Estimates, from a fitted model

Columns: ML-estimated second-order elastic constant C11 [gigapascals]; ML-estimated coefficient of thermal conductivity [W m⁻¹ K⁻¹]
Pr6Ti6Zn6Se4S23 | 110, 0.8
Na6In5As3P4 | 80, 1.9
Ti1.19Ni2Sn1.81 | 210, 3.5
Na3Nb2I3O14 | 72, 1.1
BaSnGe2I10 | 26, 0.33
YPd | 130, 48
Ti3Ni6W2O18 | 270, 3.1
Te0.2Cu0.8 | 120, 18
Cs2AgDyCl6 | 47, 0.46
SnAs2S6 | 37, 2.2
P63 KLiSeTe4 | 31, 0.66
Al0.792Sn0.008Co6.32W0.88 | 280, 20
Lu0.8Sc0.2 (No. 194) | 90, 12
Al0.8Co6.32V0.0264W0.8536 | 280, 20
SrMg(SiO3)2 | 210, 4.2
Sr3Sc2O5S (No. 123) | 180, 2.9
Rb6CuO4 | 53, 1.2
Rb3NaCr2O8 | 56, 1.5
AlIrSc | 210, 19
RbBaF3 | 71, 1.9
CoCeNi | 150, 4.7
Pm-3m BaCsF3 | 68, 1.5
LuB2Rh2C (No. 139) | 300, 24
Mn0.93Hf0.07 | 190, 5.3
Nb1.7Co11.3 | 270, 33
RbI0.3Cl0.7 | 31, 1.7
V9Cd2P11 | 210, 5.2
Al4TmSi2Pd | 180, 22
SrO3 | 110, 1.7
HgRh2F8 | 80, 1.6
Fe7Ge | 220, 20
Fe0.73Mn0.27 | 190, 20